Learned estimates of DFT results (not calculations):

Within ML-DFT (r2SCAN), the monoclinic ZrSc3N6 (100) surface [P21/m] is found to have an electron work function of 4.2 eV.